Surrogate-model predictions

Crystal	Functional	Remark	Work of separation [J/m²]
Fm-3m Al(100) on P63/mmc Lu(10-10)	ML-estimated r2SCAN+rVV10	-	2.79
Fm-3m Ag(110) on P-3m1 Mg3Sb2(0001)	ML-estimated r2SCAN+rVV10	this method failed a lab check: work of separation	1.53
WC (10-10) deposited on TiS2 (0001)	ML-estimated r2SCAN+rVV10	this method failed a lab check: work of separation	0.61
BaAg2 (011) deposited on SrAgP (10-10)	ML-estimated r2SCAN+rVV10	this method failed a lab check: work of separation	0.94
Pnma SrNbO3(100) on P6/mmm YGa2(10-11)	ML-estimated r2SCAN+rVV10	-	2
YB6 (110) deposited on SrHfO3 (001)	ML-estimated r2SCAN+rVV10	this method failed a lab check: work of separation	2.16
TmMg (100) deposited on ZnAl2O4 (100)	ML-estimated r2SCAN+rVV10	this method failed a lab check: work of separation	3.82
rock salt-type HfN (001)/AgMg (110) interface	ML-estimated r2SCAN+rVV10	this method has passed no lab check, and failed one on pairs that react	1.76
CoSi2 (111) deposited on Cu3PSe4 (010)	ML-estimated r2SCAN+rVV10	this method failed a lab check: work of separation	1.41
Cu2GeTe3 (101) deposited on TiGa3 (112)	ML-estimated r2SCAN+rVV10	-	1.41
Ru2Si (001) deposited on Si3Ge (112) [diamond structure (110)]	ML-estimated r2SCAN+rVV10	this method failed a lab check: work of separation	3.83
TaB2 (10-12) deposited on PdGa (100)	ML-estimated r2SCAN+rVV10	-	2.83
Al (110) deposited on Ag (111)	ML-estimated r2SCAN+rVV10	-	1.81
P63/mmc Hf(10-10) on Pnma Ni2Ge(001)	ML-estimated r2SCAN+rVV10	-	4.64
CoAl(110) on MgF2(110) (rutile structure)	ML-estimated r2SCAN+rVV10	this method failed a lab check: a work of adhesion's change between two substrates	0.62
Ce(111) on ZrN(001) (rock salt structure)	ML-estimated r2SCAN+rVV10	this method has passed no lab check, and failed one on pairs that react	2.39